ML-r²SCAN with hybrid band edges gives amorphous Ba0.6Ti0.4O1.4 on GaN (remark: a learned potential made the glass; this method failed a lab check) an electron barrier of 1.81 eV.

ML-r²SCAN gives trigonal ordered Hf0.5Ti2.5C2Ga (0001) (P-3m1) an adsorption energy of H by r2SCAN of -1.50 eV.

ML-r²SCAN+rVV10 predicts that the P-6m2 TaN (11-20)/Pna21 ZnGeN2 (120) interface (remark: this method failed a lab check) has a work of separation of 3.26 J/m².

ML-r²SCAN gives cubic KSrInWO6 (100) (F-43m) an ionization potential of 4.78 eV.

ML-HSE06 with spin–orbit coupling gives the junction between In0.3125Al0.6875As0.875Sb0.125 and In0.125Ga0.875As, (110) orientation, at the in-plane lattice constant of InP (remark: this method failed a lab check) an electron barrier from the first layer into the second of -0.74 eV.

ML-r²SCAN gives Pt and Pa on each other's sites in Pa3PtC (Pm-3m) (charge: 0) an energy to exchange two nearby atoms of 3.08 eV.

ML-RPBE predicts that tetragonal Ru-Co-Ga compound RuCo5Ga2 (100) (I4/mmm) has an adsorption energy of N by RPBE of -0.50 eV.

ML-HSE06 with spin–orbit coupling gives the junction between InN and Al0.4375Ga0.5625N, (0001) orientation, at the in-plane lattice constant of AlN (remark: this method failed a lab check) a hole barrier from the first layer into the second of 1.24 eV.

ML-r²SCAN+rVV10 predicts that monoclinic SrSc4Si5O17 (P21/m) has an electron effective mass of 8.5 m_e.

ML-r²SCAN+rVV10 gives monolayer ZrS3 supported on VTe2 a unrelaxed work of separation of 0.30 J/m².

ML-HSE gives monoclinic Li4Cr3Ag2O12 (lithium chromium silver oxide) (C2) an electronic permittivity of 3.87.

ML-r²SCAN+rVV10 gives cubic In3PS3 (I4132) a bulk modulus of 53 GPa.

ML-r²SCAN predicts that BaRa3Pa4N4O8 (P-1) has an electron effective mass of 3.5 m_e.

ML-r²SCAN+rVV10 with HSE06 band edges gives Co(0001) on Ta2O5(110) (B-type pentoxide structure) an electron barrier of 1.75 eV.

ML-r²SCAN+rVV10 predicts that Pm-3m SrTl(110) on F-43m GaN(110) (remark: this method failed a lab check) has a work of separation of 1.52 J/m².

ML-r²SCAN+rVV10 with HSE06 band edges predicts that monolayer BiOI supported on Tl (0001) (remark: this method failed a lab check) has an electron barrier of -0.57 eV.

ML-r²SCAN gives a (100) slab of orthorhombic K3Ni5ZnAs6 (potassium nickel zinc arsenide) (Imm2) a surface energy of 0.47 J/m2.

ML-r²SCAN+rVV10 with HSE06 band edges gives a Cmcm La3TaO7 (100)/P63/mmc MoSe2 (0001) stack a valence offset (film less substrate) of 0.26 eV.

ML-RPBE gives hexagonal cobalt monogermanide (10-10) (P63/mmc) an adsorption energy of CO by RPBE of -1.51 eV.

ML-r²SCAN+rVV10 predicts that monoclinic Y6Hf5In4Sb3N10 (Pm) has a shear modulus of 52 GPa.

ML-r²SCAN with HSE06 band edges predicts that ScNi2Ga on SiGe(110) (remark: this method failed a lab check) has an electron barrier of 0.50 eV.

ML-r²SCAN with hybrid band edges gives an amorphous Sc0.8Ta0.2O1.7 gate dielectric on GaN (remark: a learned potential made the glass; this method failed a lab check) an electron barrier of 1.67 eV.

ML-r²SCAN+rVV10 predicts that the Pm-3n V3Ge (100)/Fm-3m Cu (100) interface, coincidence cell 2 (remark: this method failed a lab check) has a work of separation of 3.49 J/m².

ML-GGA-PBEsol predicts that monoclinic Sc-Mg-In compound Sc3MgIn2 (100) (C2/m) has a work function of 3.73 eV.